These calculated values have been blurred a little, so none is exact

HfO2 [Pca21], Fe migration by the interstitial mechanism, polar orthorhombic, charge +3, unpaired electrons: 1 | approximate HSE06 (remark: If the spin changes on the way, to 5 unpaired electrons, the barrier in r2SCAN could be as low as 2.20 eV; If the spin changes on the way, to 5 unpaired electrons, the barrier in HSE06 could be as low as 2.04 eV; If the spin changes on the way, to 3 unpaired electrons, the barrier in r2SCAN in the smaller cell could be as low as 2.30 eV) | long-range migration barrier (along [0 0 1]) 3.03 eV
MgO [Fm-3m], Cl_O + V_O complex with charge +3, rock-salt | approximate HSE06 | activation energy for migration (in all three dimensions) 1.66 eV
bixbyite In2O3, interstitial Sb in the +5 charge state | approximate HSE06 (remark: In r2SCAN a form with the displaced host atom further from the guest, or the host further rearranged, lies up to 1.4 eV below the lowest compact form) | migration barrier (in all three dimensions) 1.3 eV
TiO2, Sn_Ti–V_Ti complex in the -4 charge state, rutile | approximate r2SCAN | migration enthalpy (along [0 0 1]) 2.22 eV
zinc-blende BAs, P_As-V_As pair in the -1 charge state, unpaired electrons: 2 | approximate r2SCAN (remark: In r2SCAN the search met a form with two or more host atoms on other elements' sites, 4.1 eV under the path's top) | activation energy for migration (in all three dimensions) 6.45 eV
zinc-blende InP, C_i(0), unpaired electrons: 2 | approximate HSE06 (remark: If the spin changes on the way, to 0 unpaired electrons, the barrier in r2SCAN could be as low as 1.05 eV; If the spin changes on the way, to 0 unpaired electrons, the barrier in HSE06 could be as low as 1.12 eV) | diffusion barrier (in all three dimensions) 0.48 eV
La2O3, Ge in interstitial configuration [0], hexagonal | approximate r2SCAN (remark: The lowest form's or the saddle's largest moves, in the smaller cell and then in HSE06, add up to over 0.8 Å, so HSE06's value is less sure) | migration barrier (within the (0 0 1) plane) 1.26 eV
YOF [R-3m], interstitial W atoms in the +6 charge state, rhombohedral | approximate r2SCAN (remark: r2SCAN's barrier changed by -1.82 eV from the smaller supercell to the larger, so it may not be converged in the cell's size; In r2SCAN another form that isn't compact lies up to 0.2 eV below the one that the barrier counts from; In r2SCAN the search met a form with two or more host atoms on other elements' sites, 4.0 eV under the path's top; The r2SCAN search in 96 sites also met a path whose top is at only about 1.3 eV; The lowest form's or the saddle's largest moves, in the smaller cell and then in HSE06, add up to over 0.8 Å, so HSE06's value is less sure) | migration barrier (within the (0 0 1) plane) 1.48 eV
C54 TiSi2, Ni on Ti moving with a neighbouring V_Ti | approximate r2SCAN | migration barrier (along [1 1 0]) 4.03 eV
ZnO [P63mc], Mo migration by the interstitial mechanism, wurtzite, charge +4, unpaired electrons: 2 | approximate r2SCAN (remark: In r2SCAN a form with the displaced host atom further from the guest, or the host further rearranged, lies up to 0.8 eV below the lowest compact form) | migration barrier (within the (0 0 1) plane) 1.34 eV
CaF2 [Fm-3m], migration of interstitial antimony, fluorite-type, charge -1 | approximate HSE06 (remark: The lowest form's or the saddle's largest moves, in the smaller cell and then in HSE06, add up to over 0.8 Å, so HSE06's value is less sure) | migration enthalpy (in all three dimensions) 0.01 eV
ZrO2, Ti on the Zr site paired with a Zr vacancy with charge -4, monoclinic | approximate r2SCAN | hopping barrier for long-range diffusion (along [0 0 1]) 2.56 eV
α-Al2O3, Ag atom at an interstitial site [+2], unpaired electrons: 1 | approximate r2SCAN | long-range migration barrier (in all three dimensions) 1.9 eV
GaN, interstitial Fe, q = +2, wurtzite, unpaired electrons: 4 | approximate r2SCAN | migration barrier (within the (0 0 1) plane) 0.9 eV
SnO2 [P42/mnm], interstitial Co in the +2 charge state, rutile, unpaired electrons: 3 | approximate r2SCAN | hopping barrier for long-range diffusion (along [0 0 1]) 0.44 eV
orthorhombic NiSi, Zr(Ni) diffusing via V(Ni) | approximate r2SCAN | migration barrier (along [0 1 0]) 2.49 eV
Si3N4 [P63/m], interstitial Cr atoms [+1], β-phase, unpaired electrons: 5 | approximate r2SCAN | diffusion barrier (along [0 0 1]) 0.14 eV
cubic BN, +2 state of Fe(i) | approximate HSE06 (remark: At the highest saddle the closed shell isn't the lowest electronic state) | energy barrier for diffusion (excluding formation) (in all three dimensions) 3.75 eV
AlN [P63mc], vacancy-mediated Si diffusion, wurtzite, on Al's site, paired with a vacancy of Al, charge -2 | approximate r2SCAN | migration barrier (within the (0 0 1) plane) 3.52 eV
Y3Al5O12 [Ia-3d], migration of interstitial Ta, garnet, charge +2, unpaired electrons: 1 | approximate r2SCAN (remark: By the program's test, r2SCAN's top is a crossing of two electronic states, and not a smooth saddle) | migration barrier (in all three dimensions) 0.8 eV
WSe2 [P63/mmc], Ti migration by the interstitial mechanism, bulk 2H, charge +1, unpaired electrons: 3 | approximate HSE06 | energy barrier for diffusion (excluding formation) (within the (0 0 1) plane) 0.87 eV
rutile GeO2, interstitial Cu, q = +2, unpaired electrons: 1 | approximate r2SCAN | migration enthalpy (along [0 0 1]) 0.04 eV